{"formula": "ScPd2Bi", "sg": "I4/mmm", "case": "(112) surface", "xc": "ML-r2SCAN meta-GGA", "surface formation energy [J/m^2]": 0.8}